| formula | symmetry | system | theory | remark | result |
|---|---|---|---|---|---|
| ZnCo2 | P4/mmm | (110) surface | ML-r²SCAN | - | r2SCAN E$_{ad}$(H$_{2}$O) -0.47 eV |
| (111)-oriented orthorhombic Ta$_{3}$Ti$_{4}$B$_{2}$ surface | Cmmm | - | ML-r²SCAN | - | vacuum work function 4.20 eV |
| solid solution of lanthanum in ruthenium at a temperature of 450 K | - | - | ML-r²SCAN | - | free energy of solute segregation to grain boundaries -1.63 eV |
| cubic KSm$_{3}$F$_{10}$ | Fm$\bar{3}$m | - | ML-r²SCAN | without LO-TO splitting | ω$_{max}$(Γ) 486 cm^-1 |